Calculated results with some random noise added

approximate HSE06 run on CSi (No. 216), germanium interstitial migration, 3C, +4 charge state finished: migration barrier in all three dimensions = 3.93 eV
approximate HSE06 run on BeO (No. 186), V_O-mediated F_O diffusion, wurtzite, +3 charge state (remark: The guest and the vacancy have formal charges of one sign, so they may repel, and be kept together only by the definition) finished: energy barrier for migration within the (0 0 1) plane = 2.32 eV